These calculated values have been blurred a little, so none is exact

Calculations on the La_Hf-H_i complex in monoclinic HfO2 in P21/c with approximate HSE06 yield a (0/2-) charge transition level above the VBM of 4.92 eV.